Cu<sub>2</sub>Se<sub>4</sub>ZnZr [I-42m, tetragonal] / ML-r2SCAN meta-GGA / estimated smallest direct band-gap energy E<sub>g</sub>,dir 1.2 eV
CoNb<sub>2</sub>O<sub>9</sub>Ra<sub>3</sub> [P-3m1, trigonal] / ML-r2SCAN meta-GGA / estimated smallest direct band-gap energy E<sub>g</sub>,dir 1.8 eV
BBiO<sub>3</sub> [R3c, rhombohedral] / ML-HSEsol / estimated smallest direct band-gap energy E<sub>g</sub>,dir 4.7 eV
O<sub>11</sub>Si<sub>3</sub>TiY<sub>2</sub> [P2<sub>1</sub>/c, monoclinic] / ML-HSE06 hybrid DFT / estimated smallest direct band-gap energy E<sub>g</sub>,dir 5.1 eV